Machine-learning estimates, not calculations

With ML-estimated r2SCAN+rVV10, we obtain for fcc Cu(111) on a monoclinic Cu$_2$SnS$_3$(010) substrate (remark: this method failed a lab check: work of separation) a separation work of 1.74 J m⁻².
With ML-estimated r2SCAN+rVV10, we obtain for P63/mcm Zr5Al3C(0001) on P63/mmc Ti2InN(0001) a separation work of 4.05 J m⁻².